Machine-learning estimates for possibly hypothetical materials.

| compound | symmetry | case | theory | result |
|---|---|---|---|---|
| AlBaInTe$_{4}$ | C2/c, #15 | temperature: 300 | ML-r2SCAN+rVV10 | mean κ$_{lat}$ at 300 K with no phonon–isotope scattering (r2SCAN phonon BTE) 0.82 W/(m·K) |
| Al$_{2}$BeMgN$_{6}$Si$_{2}$ | P1, #1 | - | ML-r2SCAN+rVV10 | mean κ$_{lat}$ at 300 K with no phonon–isotope scattering (r2SCAN phonon BTE) 71 W/(m·K) |
| NbGaBr6 | R-3 | at 300 K | ML-r2SCAN+U | k$_{L}$ (no isotope scattering) 0.65 W/(m·K) |
| Ag$_{3}$N$_{2}$Rb$_{3}$ | R$\bar{3}$m, #166 | at 300 K | ML-r2SCAN+rVV10 | k$_{L}$ (no isotope scattering) 1.15 W/(m·K) |